Estimates for ideal, clean interfaces

Calculations on the MnAs (10-10) [P63/mmc]/NbAs (001) [I41md] interface with surrogate r2SCAN+rVV10 yield a W_sep of 2.83 J m-2.